Surrogate-model predictions

{"formula": "4H-carborundum", "case": "complex of a vanadium-for-silicon substitution and an interstitial sodium atom", "xc": "surrogate HSE06 hybrid DFT", "E_bind ((vanadium_Si-Na_i)^{×} from vanadium_Si′ + Na_i^{•}, positive = bound) [eV]": 0.92}
{"formula": "θ-Al2O3", "sg": "C2/m", "case": "In on Al's site next to Sn on Al's site", "xc": "ML-estimated HSE06", "binding energy evaluated at the conduction band's bottom [eV]": 0.17}
{"formula": "bulk 2H-MoS2", "case": "Nb_Mo-Ta_Mo complex", "xc": "estimated HSE06", "binding energy of the -1 complex [eV]": -0.22}
{"formula": "quartz (SiO2)", "sg": "P3221", "case": "empty Si lattice site next to substitutional Sn on the Si site", "xc": "estimated HSE06", "binding energy when E_F lies at mid-gap [eV]": 2.23}
{"formula": "wurtzite gallium mononitride", "sg": "P63mc", "case": "manganese incorporated on the gallium sublattice adjacent to interstitial vanadium", "xc": "surrogate DFT-HSE06", "binding energy (positive if they attract) (Mn_Ga(-1) + vanadium_i(+1) → Mn_Ga–vanadium_i(0)) [eV]": 1.4}
{"formula": "bixbyite In2O3", "case": "sodium atom occupying an indium site next to silicon at an indium site", "xc": "surrogate HSE06", "binding energy of the +2 complex [eV]": 0.9}
{"formula": "wurtzite ZnO", "case": "Cu_Zn substitutional defect and As at a site normally held by O side by side", "xc": "surrogate HSE06", "neutral complex dissociation energy [eV]": 0.94}
{"formula": "monoclinic HfO2", "sg": "P21/c", "case": "Te at an O site next to a vacant O site", "xc": "ML-estimated HSE06", "binding energy (positive if they attract) (between neutral defects) [eV]": 1.02}